Machine-learning estimates for materials that may not exist (not simulated directly):

ML-r²SCAN+rVV10 with HSE06 band edges gives single-layer Bi$_2$Te$_3$ supported on Bi(0001) (remark: this method failed a lab check) an n-SBH of -0.73 eV.
ML-r²SCAN+rVV10 with HSE06 band edges predicts that single-layer phosphorene supported on As(0001) (remark: this method failed a lab check) has an n-SBH of 0.61 eV.
ML-r²SCAN+rVV10 with HSE06 band edges gives single-layer BiOI supported on NiSi$_2$(110) (remark: this method failed a lab check) an n-SBH of -0.22 eV.
ML-r²SCAN+rVV10 with HSE06 band edges gives monolayer MoSi2N4 on Td-WTe2 (remark: this method failed a lab check) an n-SBH of 0.95 eV.